ML estimates for known or invented materials (not simulated directly):

According to ML-r²SCAN+rVV10 with HSE06 band edges, Fm-3m Na2Te(110) on R-3m KLaO2(10-14) has a valence-band offset (film minus the substrate) of 0.83 eV. According to ML-r²SCAN+rVV10 with HSE06 band edges, BaZrO3(110) (Pm-3m) on top of CaF2(111) (Fm-3m) has a valence-band offset (film minus the substrate) of 2.91 eV. According to ML-r²SCAN+rVV10 with HSE06 band edges, RbLuSe2(10-14) (R-3m) on top of BiTaO4(110) (Pnna) has a valence-band offset (film minus the substrate) of 2.61 eV. According to ML-r²SCAN+rVV10 with HSE06 band edges, LaOBr(001) (P4/nmm) on top of BaZnOS(010) (Cmcm) has a valence-band offset (film minus the substrate) of -1.59 eV. According to ML-r²SCAN+rVV10 with HSE06 band edges, Pnma GeSe(100) on P4/mmm K2PdCl4(100) has a valence-band offset (film minus the substrate) of 1.04 eV. According to ML-r²SCAN+rVV10 with HSE06 band edges, BaTiO3(010) (Amm2) on top of Bi2TeO6(111) (Cmce) has a valence-band offset (film minus the substrate) of -0.03 eV. According to ML-r²SCAN+rVV10 with HSE06 band edges, SrHCl(001) (P4/nmm) on top of TiO2(101) (P42/mnm) has a valence-band offset (film minus the substrate) of 0.58 eV. According to ML-r²SCAN+rVV10 with HSE06 band edges, Sr3V2O8(0001) (R-3m) on top of LaCuOSe(102) (P4/nmm) has a valence-band offset (film minus the substrate) of -3.24 eV. According to ML-r²SCAN+rVV10 with HSE06 band edges, NiWO4(120) (P2/c) on top of Ca2Nb2O7(110) (Fd-3m) has a valence-band offset (film minus the substrate) of -0.93 eV. At the ML-r²SCAN+rVV10 with HSE06 band edges level, F-43m SiGe(110) on P4/nmm SrTiN2(001) shows a valence-band offset (film minus the substrate) of 0.25 eV. At the ML-r²SCAN+rVV10 with HSE06 band edges level, NaScO2(0001) (R-3m) on top of GaSe(0001) (P-6m2) shows a valence-band offset (film minus the substrate) of 0.83 eV. At the ML-r²SCAN+rVV10 with HSE06 band edges level, KF(100) (Fm-3m) on top of AgCl(110) (Fm-3m) shows a valence-band offset (film minus the substrate) of -2.81 eV.